Estimated by a model fitted to DFT

Within ML-estimated r2SCAN+rVV10, cubic PaIr3(100) on top of W(100) (Im-3m) is found to have a work of separation per unit area of 5.84 J m⁻². hexagonal Mg(0001) on top of cubic ScS(100) was studied in ML-estimated r2SCAN+rVV10, where its work of separation per unit area equals 0.8 J m⁻². Within ML-estimated r2SCAN+rVV10, tetragonal Si3Ge(210) [diamond structure (310)] on top of orthorhombic SiSe2(110) is found to have a work of separation per unit area of 0.32 J m⁻². Cr(110) in contact with InTaO4(−111) was studied in ML-estimated r2SCAN+rVV10 (remark: this method failed a lab check: a work of adhesion's change between two substrates), where its interface separation energy equals 2.37 J m⁻². rhombohedral Bi(0001) on top of rhombohedral Ga2O3(10-11) was studied in ML-estimated r2SCAN+rVV10 (remark: this method failed a lab check: work of separation), where its work of separation per unit area equals 0.58 J m⁻². Within ML-estimated r2SCAN+rVV10, Cmmm BiTi8O7(010) on Pm-3m VTc(100) is found to have a work of separation per unit area of 3.66 J m⁻². Within ML-estimated r2SCAN+rVV10, rhombohedral Y2C(0001) on top of tetragonal Cu2CdGeTe4(001) (remark: this method failed a lab check: work of separation) is found to have a work of separation per unit area of 2.21 J m⁻². cubic NiAl(110) on top of orthorhombic TaIrTe4(001) was studied in ML-estimated r2SCAN+rVV10, where its work of separation per unit area equals 0.79 J m⁻². Within ML-estimated r2SCAN+rVV10, tetragonal TiAl(110) on top of hexagonal Hf(10-10) is found to have a work of separation per unit area of 3.35 J m⁻². cubic CoSi2(110) on top of W(110) (Im-3m) was studied in ML-estimated r2SCAN+rVV10, where its work of separation per unit area equals 4.76 J m⁻². tetragonal TiSb2(112) on top of cubic NiSi2(110) was studied in ML-estimated r2SCAN+rVV10, where its work of separation per unit area equals 1.47 J m⁻². Within ML-estimated r2SCAN+rVV10, orthorhombic CrB4(100) on top of tetragonal Pd4Se(100) is found to have a work of separation per unit area of 4.52 J m⁻². hexagonal ThNi2(10-11) on top of orthorhombic SrSn(001) was studied in ML-estimated r2SCAN+rVV10, where its work of separation per unit area equals 1.46 J m⁻². orthorhombic BiTi8O7(010) on top of hexagonal PrBr3(10-10) was studied in ML-estimated r2SCAN+rVV10 (remark: this method failed a lab check: work of separation), where its work of separation per unit area equals 0.58 J m⁻². P63/mmc Ti(10-10) on Pnma Cd2GeAs4(100) was studied in ML-estimated r2SCAN+rVV10 (remark: this method failed a lab check: work of separation), where its work of separation per unit area equals 3.37 J m⁻². Within ML-estimated r2SCAN+rVV10, orthorhombic WP2(021) on top of hexagonal TaB2(10-12) is found to have a work of separation per unit area of 2.88 J m⁻². Within ML-estimated r2SCAN+rVV10, C2/c Cu6Sn5(100) on P63/mmc K3Sb(10-11) (remark: this method failed a lab check: work of separation) is found to have a work of separation per unit area of 0.91 J m⁻². tetragonal Ag2BaGeS4(110) on top of rhombohedral Ba2PCl(0001) was studied in ML-estimated r2SCAN+rVV10, where its work of separation per unit area equals 0.72 J m⁻². Pm-3m NiAl(110) on P-1 Nb2Se9(001) was studied in ML-estimated r2SCAN+rVV10 (remark: this method failed a lab check: work of separation), where its work of separation per unit area equals 1.2 J m⁻². Within ML-estimated r2SCAN+rVV10, cubic ZrRh3(111) on top of cubic Co2FeAl(110) is found to have a work of separation per unit area of 4.31 J m⁻². cubic Ag(110) on top of trigonal Ta2C(01-11) was studied in ML-estimated r2SCAN+rVV10, where its work of separation per unit area equals 2.31 J m⁻². Within ML-estimated r2SCAN+rVV10, rhombohedral Bi(0001) on top of hexagonal Ni3N(0001) is found to have a work of separation per unit area of 1.61 J m⁻². Within ML-estimated r2SCAN+rVV10, cubic NdS(100) on top of cubic Cu(110) is found to have a work of separation per unit area of 1.64 J m⁻². hexagonal YB2(10-11) on top of rhombohedral Y6WO12(01-12) was studied in ML-estimated r2SCAN+rVV10 (remark: this method failed a lab check: work of separation), where its work of separation per unit area equals 2 J m⁻².